Estimated by a model fitted to DFT

Task: estimate the ML-r²SCAN+rVV10 result for cubic BaZrO3(100) on orthorhombic KAuO2(010).
Answer: interfacial work of separation 0.54 J m⁻²

Task: estimate the ML-r²SCAN+rVV10 result for hexagonal Zn(10-10) on tetragonal TiAl3(101).
Answer: interfacial work of separation 2.59 J m⁻²